Formula; Symmetry; System; Theory; Remark; Result
Ga2MgO6Sn; #33; (0 1 3)-oriented surface, from the bulk band edges; ML-r2SCAN meta-GGA; -; VBM depth below vacuum 7.68 eV
Ba2Cr3Mn3S8; #13; -; ML-r2SCAN meta-GGA; -; hole mass 5.5 mₑ
amorphous Sb22Ge21As4Se53; -; -; ML-r2SCAN+D3; a learned potential made the glass; predicted energy gap excluding band tails 1.43 eV
HgSe2; #205; (1 0 0)-oriented surface, from the bulk band edges; ML-HSE06 hybrid DFT; -; VBM depth below vacuum 4.96 eV
BCo6CrW4; #166; -; ML-r2SCAN meta-GGA; -; predicted VBM–CBM gap 0.00 eV
AlN4TaTi; #26; -; ML-HSE06 hybrid DFT; -; predicted VBM–CBM gap 0.92 eV
Sb2AsS2 (20-1)/PbTi3O7 (101) heterojunction; -; -; ML-r2SCAN+rVV10 with HSE06 band edges; -; valence band lineup (film measured from the substrate) 2.52 eV
fcc Pt; -; dilute Se dopant; ML-r2SCAN meta-GGA; -; E_sol relative to the pure solute element 1.38 eV
Cu3VSe4 (110)/SrZnF4 (001) heterojunction; -; -; ML-r2SCAN+rVV10 with HSE06 band edges; -; valence band lineup (film measured from the substrate) 5.17 eV
NO3PSr2; #62; -; ML-r2SCAN+rVV10; -; bulk elastic modulus 97 GPa
Hf7O8; #2; (1 1 -2)-oriented surface; ML-r2SCAN meta-GGA; -; E_vac − E_F 2.72 eV
AsLi2NbO6; #15; (1 0 0)-oriented surface, from the bulk band edges; ML-HSE06 hybrid DFT; -; VBM depth below vacuum 8.15 eV
SrBi2Ta2O9 (110)/rhombohedral Al2O3 (01-12) heterojunction, coincidence cell 2; -; -; ML-r2SCAN+rVV10 with HSE06 band edges; -; valence band lineup (film measured from the substrate) 0.44 eV
HfTiZn6; #123; -; ML-r2SCAN meta-GGA; -; G 51 GPa
PdTi2; #139; (1 0 1)-oriented surface; ML-r2SCAN meta-GGA; -; surface formation energy 2.22 J m-2
ErTl2; #191; (10-11)-oriented surface; ML-r2SCAN meta-GGA; -; surface formation energy 0.62 J m-2
Bi6HfRe3; #71; -; ML-r2SCAN meta-GGA; -; G 22.7 GPa
Sn; #227; dilute Al dopant; ML-r2SCAN meta-GGA; -; E_sol relative to the pure solute element 0.39 eV
P4/nmm Bi2OS2(001) on Pmn21 Cu2CdGeS4(010); -; -; ML-r2SCAN+rVV10; this method failed a lab check; work of separation per unit area 0.44 J m-2
LuNaO6Ti2; #26; temp. 300 K; ML-r2SCAN meta-GGA; -; monoisotopic lattice thermal conductivity 3.22 W/m-K
In4Te3 (010)/Si (100) heterojunction, coincidence cell 2; -; -; ML-r2SCAN+rVV10 with HSE06 band edges; -; valence band lineup (film measured from the substrate) 0.40 eV
Ca0.5Pb0.5HfO3–KNbO3 heterointerface, pseudomorphic on Ba0.5Pb0.5TiO3(001); -; -; an ML model of a dielectric-dependent hybrid + spin-orbit coupling; this method failed a lab check; valence band lineup (first layer measured from the second layer) 1.02 eV
AlFe3N4; #6; substitutional cobalt on the iron site (CoFe); ML-r2SCAN with HSE06 band edges; further charges may be stable; transition level ε(0/-) measured from the VBM 1.50 eV
Ag2F6Sr; #63; -; ML-r2SCAN meta-GGA; -; average electron effective mass 10.6 mₑ
As2Cu4Na; #166; (10-11)-oriented surface; ML-r2SCAN meta-GGA; -; meta-GGA (r2SCAN) adsorption energy for *H -0.10 eV
TaO2 (110) deposited on Ca3SnO (100), coincidence cell 3; -; -; ML-r2SCAN+rVV10 with HSE06 band edges; this method failed a lab check; Schottky barrier to the conduction band 0.84 eV
Ag3Sb on GaAs(110); -; -; ML-r2SCAN with HSE06 band edges; this method failed a lab check; Schottky barrier to the conduction band 0.84 eV
FOSc; #14; -; ML-r2SCAN+rVV10; -; ΔE_f -3.92 eV per atom
1L PdS2 on a RhTe2 electrode; -; -; ML-r2SCAN+rVV10 with HSE06 band edges; this method failed a lab check; Schottky barrier to the conduction band 0.96 eV
BaAl2O4; Ama2; -; ML-r2SCAN meta-GGA; -; hole mass 2.93 mₑ
Mo3Zn4Ge2; P-62m; -; ML-r2SCAN meta-GGA; -; intrinsic resistivity at 300 K 82 micro-ohm cm
crystalline NbAlN2 on amorphous HfO2; -; -; ML-r2SCAN meta-GGA; a learned potential made the glass; unrelaxed W_sep 2.95 J m-2